Estimates, from a fitted model

# ML-estimated volume per atom V₀ [Å³]; ML-estimated bulk modulus [GPa]; ML-estimated formation enthalpy [eV/atom]; ML-estimated Debye temperature [kelvins]
ZrCl2O6F2 is 14.5, 25, -1.19, 270
LuH₂TeBrO₇ is 13.1, 48, -1.46, 279
CuAs4N10 is 13.4, 45, 0.46, 355
Ba2Sr4TiSn4O14 is 15.0, 110, -2.71, 393
Ca2V4Te2O17F2 is 13.9, 60, -2.35, 388
Tl₃Co₃As₄H₂O₁₇ is 13.4, 54, -1.33, 288
Bi₃Ca₄LiO is 26, 44, -1.39, 214
W2N2O3 is 13.8, 90, -1.31, 320